Estimates for ideal, clean interfaces

WC(10-10)/CuAu(101) stack / estimated r2SCAN+rVV10 / ideal work of separation (W_sep) 2.9 J m⁻²